Surrogate-model predictions

estimated HSE06 run on Hf0.5Zr0.5O2 in hafnia's polar orthorhombic form, with Hf and Zr in alternate (001) planes, Ca on Hf's site next to La on Zr's site finished: binding energy (positive if they attract) (Ca_Hf(0) + La_Zr(-1) → Ca_Hf–La_Zr(-1)) = 0.48 eV
surrogate HSE06 run on w-AlN, S on N's site next to interstitial K finished: binding energy of the pair in charge state 0 = 0.98 eV
estimated HSE06 run on bulk 2H-WS2, nearest-neighbor pair of a Si_S substitution and a Re_W substitution finished: binding energy (positive if they attract) (between neutral defects) = 1.32 eV
ML-HSE06 run on SiGe, ordered as zinc blende (the real alloy is random), nearest-neighbor pair of a Sc atom occupying a Si site and a Ga_Si substitution finished: reaction energy gain for Ga_Si(-1) + Sc_Si(-1) → Ga_Si–Sc_Si(-2) = -0.31 eV
ML-estimated HSE06 run on β-Si3N4, C_Si-Sc_Si complex finished: fixed-charge binding energy for C_Si(0) + Sc_Si(0) → C_Si–Sc_Si(0) = 1.4 eV
estimated HSE06 run on zinc-blende InP, single B atom replacing In next to Mg at a site normally held by In finished: neutral complex dissociation energy = 0.02 eV
surrogate HSE06 run on wurtzite ZnO [P63mc], N_O-S_O complex finished: binding energy evaluated at the valence band's top = 0.54 eV
ML-HSE06 run on h-boron nitride [P63/mmc, hexagonal], defect pair of substitutional Ni on the B site and vanadium in an interstitial position finished: binding energy of the complex for Ni_B^{0} + vanadium_i^{2+} -> (Ni_B–vanadium_i)^{2+} (> 0 is attractive) = 1.66 eV
ML-predicted HSE06 run on germanium, Te on Ge's site next to interstitial C finished: stabilization energy of the pair in Te_Ge(+2) + C_i(0) → Te_Ge–C_i(+2) = 0.46 eV
surrogate HSE06 run on hexagonal La2O3, nearest-neighbour pair of the Na interstitial and one Ta atom in place of a host La atom finished: defect-pair binding energy for Ta_La(+2) + Na_i(+1) → Ta_La–Na_i(+3) = 0.2 eV
ML-estimated HSE06 run on In0.5Ga0.5As, with In and Ga in alternate (001) planes (the real alloy is mostly random), complex of a carbon atom occupying an indium site and a H_i interstitial finished: binding energy for C_In(+1) + H_i(+1) → C_In–H_i(+2) = 0.81 eV
estimated HSE06 run on monoclinic HfO2 [P21/c], nearest-neighbour pair of the Hf monovacancy and one N atom in an interstitial position finished: defect-pair binding energy for v_Hf(-1) + N_i(+2) → v_Hf–N_i(+1) = 4.51 eV
ML-predicted HSE06 run on β-Ga2O3, Nb_Ga substitutional defect in the first coordination shell of N on the O sublattice finished: association energy for N_O(+1) + Nb_Ga(+2) → N_O–Nb_Ga(+3) = -0.72 eV
estimated HSE06 run on 3C-GaP, complex of F substituting for P and Zr replacing a Ga atom finished: binding energy (positive if they attract) (Fermi level at the valence band's top) = -0.2 eV
ML-HSE06 run on bixbyite In2O3, nearest-neighbour configuration of W at a site normally held by In and substitutional La on the In site finished: binding energy (positive if they attract) (La_In(0) + W_In(+3) → La_In–W_In(+3)) = 0.19 eV
ML-estimated HSE06 run on sinoite (Si2N2O), 1NN complex of Ga on the N sublattice with the N vacancy finished: binding energy evaluated at the valence band's top = -1.01 eV